Approximate values: calculated results with some random noise added.

The entry for Zn replacing Ge or Si at the interface between Ge and the Si(110) substrate (sheet concentration of 0.8×10¹⁴ atoms/cm²) records the approximate r2SCAN meta-GGA energy of segregation from the silicon interior to the interface as about -0.86 eV.
Within the approximate HSE06 hybrid DFT approximation, the E_bind (neutral pair from neutral constituents, isolated defects minus complex) for the indium-indium pair (In_Ga–In_Ga) in gallium nitride takes the value about -0.17 eV.
We report the approximate r2SCAN meta-GGA segregation energy E_seg from the AlN interior for Be substituting for Al or Ga at the AlN/GaN(0001) interface (sheet concentration of 2.85×10¹⁴ atoms/cm²) as about -0.34 eV.
Within the approximate r2SCAN meta-GGA approximation, the Q (diffusion) for diffusion of the Mo_W-V_W complex in tungsten takes the value about 5.61 eV.
With approximate HSE06+SOC, the valence band offset of Si0.5625Ge0.4375 with respect to Si0.03125Ge0.96875 for the SiGe (Ge content 43.75%)–SiGe (Ge content 96.875%) heterointerface, coherently strained to (001)-oriented Si0.25Ge0.75 is about -0.04 eV.
Method: approximate r2SCAN+rVV10 with HSE06 band edges; property: conduction band offset of HfNBr with respect to phosphorene; structure: 1L-HfNBr/1L-phosphorene; value: about 0.0 eV.
In this work, the segregation energy E_seg from the In0.25Ga0.75N interior for Zn in place of Ga or In at the interface of In0.25Ga0.75N on GaN(0001) (2.85×10¹⁴ per cm²) at the approximate HSE06 hybrid DFT level is about 0.0 eV.
The short answer is that the approximate HSE06 hybrid DFT E_bind ((C_O-Ge_Si)^{0} from C_O^{0} + Ge_Si^{0}, isolated defects minus complex) for the carbon-germanium pair (C_O–Ge_Si) in alpha-quartz silica (P3_221, No. 154) (remark: C_O–Ge_Si can rearrange into a lower defect) is 0.51 eV.
For a Σ3(112) grain boundary in iridium with boron segregated to interstitial site 1, in a 2-fold cell, approximate r2SCAN meta-GGA gives the segregation energy normalised per defect as -1.63 eV.
According to approximate HSE06 hybrid DFT, the energy of segregation from the germanium interior to the interface for Si0.5Ge0.5 on Ge(001) with a substitutional Al impurity (Ge or Si site) at the interface (sheet concentration of 1.55×10¹⁴ atoms/cm²) (remark: the alloy is an ordered stand-in) equals about 0.0 eV.
Modelling diffusion of the Cr_Al-V_Al complex in aluminum (remark: The lowest form has the vacancy as far from the guest as the definition allows, so they may repel, and be kept together only by the definition) with approximate r2SCAN meta-GGA, one finds that the dopant–vacancy binding energy (positive for a bound pair) is about 0.00 eV.
The electron injection barrier shift for In for Si in plane 3 (site 1, with 2 Ge and 2 Si as neighbours) at a contact of amorphous Ti0.50(Si,Ge)0.50 on Si0.5Ge0.5, sample 9, according to approximate HSE06+SOC, is 0.8 eV.
As for Pa-3 CuS2(100) on I4/mmm K2MgH4(001) (remark: this method failed a lab check: a barrier's change between two metals on one substrate), the p-type SBH with approximate r2SCAN+rVV10 with HSE06 band edges comes out at about 0.05 eV.
The table lists the approximate HSE06 hybrid DFT E_bind (Fermi energy at the conduction band edge, isolated defects minus complex) for Ta on Mo's site next to a vacancy of Mo in 2H-MoS2 (P63/mmc) (remark: Ta_Mo–v_Mo(-3) may not be converged; v_Mo(-3) may not be converged) as about -0.9 eV.
Note that the approximate r2SCAN meta-GGA (2+/+) double donor level above the valence band for the hafnium-oxygen pair (Hf_Ga–O_i) in β-gallium(III) oxide is 0.07 eV.
